Approximate values from a learned model for real and hypothetical materials (not calculations)

Formula  Symmetry  System  Method  Remark  Result
Al0.5625Ga0.4375As/GaAs on Si0.59375Ge0.40625(001)  -  -  ML-HSE06 + SOC  this method failed a lab check  conduction band offset E_c(second layer) − E_c(first layer) -0.13 eV
MoRu4Ga3  Im-3m, No. 229  -  ML-r2SCAN  -  predicted bandgap energy 0.00 eV
gallium antimonide  P6_3mc, No. 186  B-on-Ga substitution, at the defect's most favorable μ limit  ML-r2SCAN+rVV10 with HSE06 band edges  further charges may be stable  E_form (E_F at midgap) 1.52 eV
Sc2U4W8N3  P3m1  -  ML-PBEsol  -  G-modulus 93 GPa